# Properties predicted by machine learning (not simulated directly)

Cs3BO3 in R-3c, neutral Cs vacancy, Cs-rich / ML-r2SCAN / defect formation enthalpy ΔH_f: 2.7 eV
Al5O9Pd(100) slab in Cc / ML-r2SCAN+U / surface energy per unit area: 1.8 J/m^2
F-43m ZnTe(100) on P42/mnm MgH2(110) / ML-r2SCAN+rVV10 with HSE06 band edges / valence-band offset (ZnTe minus MgH2): 2.7 eV
CCa3Hf2Te3Y in P-42m / ML-r2SCAN / intrinsic resistivity at 300 K: 61 micro-ohm cm